Surrogate-model predictions (not calculations).

## a-ZnO–In2O3–SiO2 (63.2 mol% ZnO, 17 mol% In2O3, 19.9 mol% SiO2)
ML-r²SCAN+rVV10 results
remark: a learned potential made the glass
E: 93 GPa

## a-Hf0.66Al0.25Y0.09O0.73N0.73
ML-r²SCAN+rVV10 results
remark: a learned potential made the glass
E: 159 GPa

## W53Zr13Si34 amorphous alloy (at.%)
ML-r²SCAN results
remark: a learned potential made the glass; the modulus is about 15% above a fully relaxed glass's
E: 207 GPa

## a-HfO2-ZrO2-TiO2 (molar ratio 82:10:8)
ML-r²SCAN+rVV10 results
remark: a learned potential made the glass
E: 148 GPa

## amorphous Sn26Ge11S63
ML-r²SCAN+rVV10 results
remark: a learned potential made the glass
E: 22.9 GPa

## a-Lu2O3–ZrO2 (60 mol% Lu2O3, 40 mol% ZrO2)
ML-r²SCAN+rVV10 results
remark: a learned potential made the glass
E: 125 GPa

## a-SiO2–Li2O–ZrO2–SrO (81.2 mol% SiO2, 4.2 mol% Li2O, 7.3 mol% ZrO2, 7.3 mol% SrO)
ML-r²SCAN+rVV10 results
remark: a learned potential made the glass
E: 65 GPa

## Co81Lu6B13 amorphous alloy (at.%)
ML-r²SCAN results
remark: a learned potential made the glass; the modulus is about 15% above a fully relaxed glass's
E: 150 GPa

## a-Hf0.62Y0.31Al0.07O0.72N0.72
ML-r²SCAN+rVV10 results
remark: a learned potential made the glass
E: 140 GPa

## W81Co10Pd9 amorphous alloy (at.%)
ML-r²SCAN results
remark: a learned potential made the glass; the modulus is about 15% above a fully relaxed glass's
E: 203 GPa

## a-Ca0.74Al0.26O0.41N0.48
ML-r²SCAN+rVV10 results
remark: a learned potential made the glass
E: 81 GPa

## amorphous Si61B23Sb16 oxide
ML-r²SCAN+rVV10 results
remark: a learned potential made the glass
E: 50.5 GPa

## Ni37Ti28Mg13P22 amorphous alloy (at.%)
ML-r²SCAN results
remark: a learned potential made the glass; the modulus is about 15% above a fully relaxed glass's
E: 126 GPa

## a-Ge10Te63S27 (at.%)
ML-r²SCAN+rVV10 results
remark: a learned potential made the glass
E: 18.4 GPa

## La39Ca27Ti26W8 amorphous alloy (at.%)
ML-r²SCAN results
remark: a learned potential made the glass; the modulus is about 15% above a fully relaxed glass's
E: 27.7 GPa

## a-SiO2–Y2O3–P2O5 (56.1 mol% SiO2, 22.3 mol% Y2O3, 21.6 mol% P2O5)
ML-r²SCAN+rVV10 results
remark: a learned potential made the glass
E: 70 GPa

## a-Ge4Sb11Te85 (at.%)
ML-r²SCAN+rVV10 results
remark: a learned potential made the glass
E: 20.0 GPa

## amorphous Si92Sc8 oxide
ML-r²SCAN+rVV10 results
remark: a learned potential made the glass
E: 67 GPa

## Fe77Co7B16 amorphous alloy (at.%)
ML-r²SCAN results
remark: a learned potential made the glass; the modulus is about 15% above a fully relaxed glass's
E: 167 GPa

## a-Fe55Si13B9P23 (at.%)
ML-r²SCAN results
remark: a learned potential made the glass; the modulus is about 15% above a fully relaxed glass's
E: 163 GPa

## a-HfO2–La2O3–TiO2–Nb2O5 (71.6 mol% HfO2, 9.1 mol% La2O3, 14.8 mol% TiO2, 4.5 mol% Nb2O5)
ML-r²SCAN+rVV10 results
remark: a learned potential made the glass
E: 125 GPa

## a-HfO2–TiO2–Y2O3 (64.6 mol% HfO2, 29.6 mol% TiO2, 5.8 mol% Y2O3)
ML-r²SCAN+rVV10 results
remark: a learned potential made the glass
E: 139 GPa

## amorphous Ni61Bi31Co8 oxide
ML-r²SCAN+rVV10 results
remark: a learned potential made the glass
E: 67 GPa

## a-TeO2-HfO2 (molar ratio 71:29)
ML-r²SCAN+rVV10 results
remark: a learned potential made the glass
E: 57 GPa